Learned estimates of DFT results (not first-principles results)

Calculations on the (001) surface of Mg4Zr4Ta2Mo6Al2C9 (C2/m) with an ML model of the study of adsorption in HSE06 (starting from r²SCAN's structures) yield a HSE06-calculated carbon adsorption energy ΔE_C of 3.75 eV. With ML-DFT-r2SCAN, we obtain for the (112) face of Al5Ba6N (P-4m2, tetragonal) a workfunction of 2.22 eV. With ML-r²SCAN+rVV10, we obtain for BaP4SeTe (P1, triclinic) an E_f of -0.61 eV/atom. Calculations on Ag3H9C13BrN4Cl (P-1, triclinic) with ML-r²SCAN+rVV10 yield an effective mass of electrons of 3.5 m0.